Approximate values from a learned model (not calculations):

ML-r2SCAN+rVV10 run on palladium selenide (PdSe) (F-43m, cubic), (100) face finished: surface energy σ = 0.70 J/m²
ML-r2SCAN run on hafnium cadmium oxide (Hf3Cd3O) (Fd-3m, cubic), (110) face finished: surface energy σ = 1.28 J/m²
ML-r2SCAN run on Ho2AgP4Rh (P2_1/m, monoclinic), (11-1) face finished: surface energy σ = 0.92 J/m²
ML-r2SCAN run on lanthanum yttrium carbide (LaYC) (Pmmn, orthorhombic), (100) face finished: surface energy σ = 0.69 J/m²